Within ML-r2SCAN with HSE06 band edges, a film of ZrRuSi on BAs(110) (remark: this method failed a lab check) is found to have a φ_Bn of 1.45 eV. Within ML-r2SCAN+rVV10, orthorhombic Mg₄Si₂O₇(OH)₂ (No. 44) is found to have an average electron effective mass of 0.48 m_e. tetragonal TaV₂C (No. 129) was studied in ML-r2SCAN, where its E_f equals -0.43 eV/atom. Within ML-RPBE, monoclinic Zr₃Co₂Si₇ (001) (No. 10) is found to have a CO adsorption energy (RPBE) of -1.12 eV. Within ML-HSE06, a Sb(Ge) center in monoclinic Ge(SeO₃)₂ (No. 14) (remark: further charges may be stable) is found to have a (0/−) acceptor level above the valence band of 4.18 eV. W(110) in contact with CaCO₃(10−14) was studied in ML-r2SCAN+rVV10 (remark: this method failed a lab check), where its work of separation W_sep equals 0.85 J m-2. orthorhombic YCuTe₂ (No. 62) was studied in ML-r2SCAN (remark: without LO-TO splitting), where its ω_max(Γ) equals 194 cm^-1. Pnma Ni3B(010) on Pnma YF3(010) was studied in ML-r2SCAN+rVV10 with HSE06 band edges (remark: this method failed a lab check), where its φ_Bn equals 3.48 eV.